Approximate values from a learned model for materials that may not exist (not first-principles results):

* Ca-Ni-Al compound Ca2NiAl3 [P63/mmc]: ML-r2SCAN largest principal plasma frequency 3.77 eV
* Pd-Bi-Al compound PdBiAl [P63/mmc]: ML-r2SCAN largest principal plasma frequency 6.94 eV
* CaMnSn2 [I4/mmm]: ML-r2SCAN largest principal plasma frequency 3.47 eV
* Rh-Cu-Mo compound Rh4Cu3Mo2 [P-3m1]: ML-r2SCAN largest principal plasma frequency 4.92 eV
* cesium niobium scandium sulfide CsNb3ScS8 [R3m]: ML-r2SCAN+rVV10 largest principal plasma frequency 2.47 eV
* Hf-Sr-Al compound Hf2Sr2Al [Immm]: ML-r2SCAN largest principal plasma frequency 3.79 eV
* HgSbP [P3m1]: ML-r2SCAN+rVV10 largest principal plasma frequency 6.03 eV
* Y5Sn3Se [P63/mcm]: ML-r2SCAN largest principal plasma frequency 1.74 eV
* scandium bismuth phosphide Sc2BiP [R-3m]: ML-r2SCAN largest principal plasma frequency 3.32 eV
* Hf-Ag-Zn compound HfAgZn [P-6m2]: ML-r2SCAN largest principal plasma frequency 7.08 eV
* Pd-Pt-Au compound Pd4Pt9Au3 [P1]: ML-r2SCAN largest principal plasma frequency 4.28 eV
* Y6Sc9Mo3C8 [P2/m]: ML-r2SCAN largest principal plasma frequency 1.89 eV
* Ba2Au3InSn4 [P-4m2]: ML-r2SCAN largest principal plasma frequency 4.69 eV
* ordered Ti2Ge0.5Si0.5 [P4/mcc]: ML-r2SCAN largest principal plasma frequency 3.91 eV
* Sr2IrV2 [C2/m]: ML-r2SCAN largest principal plasma frequency 2.50 eV
* Co-Sn compound Co2Sn [Pnma]: ML-r2SCAN largest principal plasma frequency 4.06 eV